Estimates, from a fitted model

Columns: ML-estimated shear modulus [GPa]; ML-estimated room-temperature thermal conductivity [W m⁻¹ K⁻¹]; ML-estimated T_m [kelvin]; ML-estimated formation energy [eV per atom]
NaEu4Fe5Ba2O16 is 62, 3.23, 1742, -2.61
K6Ca2HgAs4 is 11.0, 0.78, 1058, -0.70
AgSe₃SrTb is 26.7, 1.03, 1500, -1.70
Cr₂N₃ is 173, 21.3, 1780, -0.44
PdCuF₆ is 21.2, 2.73, 729, -1.55
Cu2Y0.13Ge0.87Se3 (Imm2) is 21.8, 1.33, 1005, -0.39
Mn₂.₄₃Fe₀.₄₇Ca₀.₁₂Al₁.₉₈Si₂.₉₄Ge₀.₀₆O₁₂ is 97, 4.13, 1684, -2.92
cubic perovskite CaKF₃ is 28.3, 4.36, 1412, -3.73
Pd₂CS (P6₃/mmc) is 22.3, 13.7, 1000, -0.06
Pd₀.₈Au₀.₂ is 47.0, 67, 1618, -0.04
Sn₃Lu is 17.7, 27.7, 1097, -0.46
PbNaAsS₃ (P2₁/c) is 13.6, 0.64, 799, -0.60
ZnCs₂N₄O₁₂ is 9.1, 0.93, 597, -0.87
Ga₂Fe₃Si₃ is 97, 5.9, 1344, -0.31
Co₂GeTe₄ is 24.5, 1.67, 957, -0.21
Sm₃Si₄Co₂ is 66, 9.6, 1719, -0.81
TaBa₂Na₃O₆ is 40.7, 1.40, 1733, -2.72
LaCsSe₂ is 18.6, 1.46, 1608, -2.03
TaC₀.₉₄₄₃N₀.₀₄₉₇ is 220, 48.9, 3934, -0.74
Ti3InSe2 is 49.2, 2.28, 1642, -0.94
Rb0.5Cs0.5CaF3 is 27.2, 1.76, 1325, -3.73
Cu₆GeS₂O₁₄ is 33.3, 1.99, 1163, -1.22
Ni₂LaK₅Br₁₂O₂₄ is 13.3, 1.14, 709, -0.74
Ti3Si0.54Ge0.46C2 is 134, 31.4, 2449, -0.90
Yb₀.₉₄Gd₀.₀₆ is 10.7, 1.31, 1077, -0.04
Gd7LaO12 is 59, 2.91, 2493, -3.79
Ga₂Mg₃Ge₃O₁₂ is 77, 4.32, 1835, -2.45
Cr₂NbS is 94, 5.7, 1868, -0.52
Sr₀.₉₂Ni₄Sb₅Sn₇ is 42.7, 15.3, 1048, -0.30
VTaMo is 68, 47.7, 2438, -0.11
Ni₃.₀₄Al₀.₈₈Ta₀.₀₁₆Er₀.₀₆₄ is 78, 22.1, 1545, -0.40
AuPr₃O₆ is 57, 2.26, 2055, -2.87